These calculated values have been blurred a little, so none is exact

* 4H-SiC, N substituting for C paired with substitutional S on the C sublattice: approximate HSE06 ε(+3/+2) referenced to the valence band edge 1.94 eV